These calculated values have been blurred a little, so none is exact.

The transition level above valence band (+2/0) obtained with approximate PBE0 for the hydrogen–fluorine complex (H$_{\mathrm{i}}$–F$_{\mathrm{O}}$) in cubic Y$_2$O$_3$ is 3.99 eV.
For the transition level above valence band (+1/0) for the vacancy–beryllium complex (V$_{\mathrm{Ga}}$–Be$_{\mathrm{Ga}}$) in β-Ga$_2$O$_3$ (#12) (remark: Be_Ga–v_Ga(+1) can rearrange into a lower defect; a lower state of Be_Ga–v_Ga(+1) may be missing; Be_Ga–v_Ga(0) can rearrange into a lower defect; Be_Ga–v_Ga can rearrange into a lower defect), the approximate HSE value is about 1.46 eV.
[approximate HSE] The transition level above valence band (+1/0) for the hydrogen–vacancy complex (H$_{\mathrm{i}}$–V$_{\mathrm{Hf}}$) in ferroelectric orthorhombic HfO$_2$ (remark: the host may rearrange around v_Hf–H_i(+1); the host may rearrange around v_Hf–H_i(0)) is 1.00 eV.
At the approximate HSE level, the transition level above valence band (+5/+3) for the nitrogen–fluorine complex (N$_{\mathrm{O}}$–F$_{\mathrm{O}}$) in C-type Y$_2$O$_3$ (remark: F_O–N_O(+5) may not be converged) is about 1.17 eV.
For the tantalum–aluminum complex (Ta$_{\mathrm{Hf}}$–Al$_{\mathrm{Hf}}$) in hafnium zirconium oxide HfZrO$_4$ (#7, an ordered alloy), approximate r²SCAN gives the transition level above valence band (+1/0) as 0.67 eV.
Modelling the tin–lithium complex (Sn$_{\mathrm{Ga}}$–Li$_{\mathrm{Zn}}$) in indium gallium zinc oxide InGaZnO$_4$ (#10, an ordered alloy) with approximate PBE0, one finds that the transition level above valence band (+1/0) is about 0.56 eV.
If you need the transition level above valence band (+1/0) for the vacancy–boron complex (V$_{\mathrm{O}}$–B$_{\mathrm{Si}}$) in quartz (SiO$_2$) (#154), approximate HSE gives about 4.74 eV.
The approximate HSE prediction for the transition level above valence band (-3/-4) of the vacancy–carbon complex (V$_{\mathrm{Al}}$–C$_{\mathrm{N}}$) in aluminum nitride AlN (remark: C_N–v_Al(-4) may not be converged; C_N–v_Al can rearrange into a lower defect) is 4.7 eV.
For Ta on Hf's site next to interstitial H in HfO2 (Pca21), the approximate HSE transition level above valence band (+2/0) is about 4.0 eV.
For the transition level above valence band (+1/0) of a carbon substitutional on boron in hexagonal BN, approximate PBE0 yields about 4.1 eV.
Entry for the niobium–magnesium complex (Nb$_{\mathrm{Zr}}$–Mg$_{\mathrm{Zr}}$) in baddeleyite (ZrO$_2$) (remark: the host may rearrange around Mg_Zr–Nb_Zr(+1)): approximate HSE transition level above valence band (+1/-1) = about 0.91 eV.
For reference, the approximate PBE0 transition level above valence band (-1/-2) for the magnesium–magnesium complex (Mg$_{\mathrm{Al}}$–Mg$_{\mathrm{Al}}$) in aluminum nitride AlN is 1.77 eV.
Our approximate r²SCAN estimate of the transition level above valence band (+1/0) for the selenium–gold complex (Se$_{\mathrm{Si}}$–Au$_{\mathrm{Si}}$) in Si is 0.08 eV.
For reference, the approximate HSE transition level above valence band (+1/0) for the zinc–fluorine complex (Zn$_{\mathrm{Al}}$–F$_{\mathrm{O}}$) in α-Al$_2$O$_3$ (#167) is 0.2 eV.
